Estimates from a network trained on simulations for materials that may not exist

C11H10N2O2 (Cc, No. 9) was studied in ML-r2SCAN meta-GGA, where its αV/3 at 300 K equals 20.6 ×10⁻⁶ K⁻¹. Within ML-r2SCAN meta-GGA, Zr0.44Ta0.37Nb0.19Ox glass (remark: a learned potential made the glass) is found to have a static dielectric constant ε0 of 21.4. BaSrRhO3 (C2/m, No. 12) was studied in ML-r2SCAN meta-GGA, where its shear modulus of elasticity equals 55 GPa. Within ML-r2SCAN+rVV10 with HSE06 band edges, Y on Be's site in Zn3BeTe4 (I-42m) (remark: further charges may be stable) is found to have a transition level ε(0/-) measured from the VBM of 2.23 eV. VInBr2F (P-1, No. 2) was studied in ML-r2SCAN+U+rVV10 (remark: without LO-TO splitting), where its maximum zone-center phonon frequency (no LO-TO splitting) equals 370 cm^-1. Within ML-HSE06 + SOC, the InxGa1−xAs (x = 0.875)/In0.625Al0.375As0.875Sb0.125 heterojunction, strained to InP0.6875Sb0.3125 (001) (remark: this method failed a lab check) is found to have a ΔEv (first layer relative to the second layer) of 0.01 eV. single-layer h-BN supported on Ti3C2Cl2 was studied in ML-r2SCAN+rVV10, where its unrelaxed work of adhesion equals 0.26 J/m^2. Within ML-r2SCAN meta-GGA, a dilute Sb solute in Pd (Fm-3m) is found to have a solution energy referenced to the solute's elemental chemical potential of -1.73 eV. RaGeSiS4 (P21/m, No. 11) was studied in ML-r2SCAN+rVV10 (remark: without LO-TO splitting), where its maximum zone-center phonon frequency (no LO-TO splitting) equals 564 cm^-1. Within ML-r2SCAN meta-GGA, Zr2Sc3TiGa8O22 (I4/m, No. 87) is found to have a bulk modulus B of 187 GPa. Within ML-r2SCAN meta-GGA, SrIn10Ge2Pt (P-6, No. 174) is found to have a predicted bandgap energy of 0.00 eV. Within ML-r2SCAN meta-GGA, Cs2AgTbCl6 (Fm-3m, No. 225) is found to have a bulk modulus B of 28.3 GPa. an amorphous SiO2–HfO2 dielectric stack incorporating a layer of Sc–Th–O with cation fractions of 75% Sc and 25% Th was studied in ML-r2SCAN meta-GGA (remark: a learned potential made the glass; this method failed a lab check; the HfO2 is largely crystalline), where its ΔVT equals -0.186 V. A neutral oxygen vacancy (VO) in Ba2PbTiO6 (Fm-3m, No. 225) (O-rich) was studied in ML-r2SCAN meta-GGA, where its energy of formation equals 2.10 eV. Li4Mg4MnGeS8 (Pm, No. 6) was studied in ML-r2SCAN+rVV10, where its hole eff. mass equals 1.42 mₑ. Within ML-r2SCAN and r2SCAN+rVV10, Ba2ZnSbP (P21/m, No. 11) is found to have an εs of 18.3. a Ru4Si3(001)/MgSiAs2(001) stack was studied in ML-r2SCAN+rVV10 with HSE06 band edges (remark: this method failed a lab check), where its electron Schottky barrier equals 1.02 eV. a Nb5Te4/SiGe(100) Schottky junction was studied in ML-r2SCAN meta-GGA, where its specific interfacial energy equals 0.70 J/m^2. A (1 1 1)-oriented surface of manganous sulfide (Fm-3m, No. 225) was studied in ML-r2SCAN meta-GGA, where its surface energy per unit area equals 0.80 J/m^2. the BaZrxTi1−xO3 (x = 0.25)/SrHfO3 heterojunction, strained to Ba0.5Sr0.5HfO3 (001) was studied in an ML model of a dielectric-dependent hybrid + SOC (remark: this method failed a lab check), where its ΔEc (second layer relative to the first layer) equals 2.44 eV. barium aluminum pentafluoride (P212121, No. 19) was studied in ML-HSE06 hybrid DFT, where its predicted bandgap energy equals 9.87 eV. Within ML-HSE06 hybrid DFT, V2GeO3 (C2/m, No. 12) is found to have a predicted bandgap energy of 0.00 eV. Within an ML model of a dielectric-dependent hybrid + SOC, the PbTiO3/BiScO3 heterojunction, strained to Ca0.5Pb0.5Sn0.5Ti0.5O3 (001) (remark: this method failed a lab check) is found to have a ΔEv (first layer relative to the second layer) of 0.15 eV. Within ML-r2SCAN meta-GGA, RbPbBi (Pnma) is found to have a predicted bandgap energy of 0.92 eV.